Neural-network predictions.

| compound | symmetry | functional | onset of direct absorption at 1 per μm [eV] |
|---|---|---|---|
| K5SbS4Cl2 | Amm2 | ML-r2SCAN shifted to the HSE06 gap | 3.81 |
| MgCs2S2 | Ibam | ML-r2SCAN shifted to the HSE06 gap | 4.17 |
| CrCsO2 | Fd-3m | ML-r2SCAN shifted to the HSE06 gap | 3.88 |
| CeZnLi2F8 | I-4 | ML-r2SCAN shifted to the HSE06 gap | 4.33 |
| C20Li18N4O12S2 | P-1 | ML-r2SCAN+rVV10 shifted to the HSE06 gap | 2.57 |
| Fr2RbInI4 | P2/m | ML-r2SCAN+rVV10 shifted to the HSE06 gap | 3.65 |
| MoThBa2O6 | I4/m | ML-r2SCAN+U shifted to the HSE06 gap | 3.07 |
| MgGe7N10 | Pc | ML-r2SCAN shifted to the HSE06 gap | 3.87 |